# Output of a DFT surrogate for known or invented materials

We ran ML-r²SCAN on the (001) facet of CsAl(NH2)F3 (P2_12_12_1, orthorhombic) and found that its VBM depth below vacuum is 5.58 eV.

We ran ML-r²SCAN on the (111) facet of RhPd3ZnPt3 (P4/nmm, tetragonal) and found that its vacuum work function is 4.93 eV.

We ran ML-r2SCAN with HSE06's shift on 64.2In2O3-19.3Al2O3-16.5ZnO glass (mol%) (remark: a learned potential made the glass; this method failed a lab check) and found that its predicted Tauc-plot optical bandgap is 2.37 eV.

When Zr2SeS5 (Pm, monoclinic) is calculated with ML-r²SCAN, the optical dielectric constant calculated with r2SCAN is 7.46.

We ran ML-HSE06 on K2GeONBr5 (Pnma) and found that its predicted electronic band gap is 3.50 eV.

We ran ML-r²SCAN on Nb3Ir on ZnO (0001) and found that its interfacial energy per unit area (γ_int) is -1.14 J m⁻².

When a GaSb0.3125As0.6875/AlP0.4375As0.5625 heterostructure (substrate: GaAs(001)) is calculated with ML-HSE06 + SOC (remark: this method failed a lab check), the Ev(GaAs0.6875Sb0.3125) - Ev(AlAs0.5625P0.4375) is 1.23 eV.

We ran ML-r2SCAN+rVV10 on the (010) facet of Li2GeTe3 (Imm2, orthorhombic) and found that its γ_surf is 0.30 J m⁻².